Estimated by a model fitted to DFT

At the ML-predicted r²SCAN level, B diffusing interstitially in bixbyite Y2O3 (-1 charge state) shows a migration barrier of 1.78 eV.
According to ML-HSE, Hf-site Ta next to Zr-site Mg in ZrHfO4 in Pc, no. 7 (an ordered alloy) has an association energy ((Mg_Zr-Ta_Hf)⁻³ formed from Mg_Zr⁻² + Ta_Hf⁻¹, energy cost of separating the pair) of -0.16 eV.
At the ML-estimated HSE level, Hf-site Zr next to Hf-site Ni in o-HfO2 in Pca2_1, no. 29 (remark: shallow levels aren't counted) shows a trap level Et − Ev (0/-1) of 1.59 eV.
At the ML-r²SCAN level, Fe diffusing interstitially in rutile GeO2 (+2 charge state) shows a migration barrier of 0.78 eV.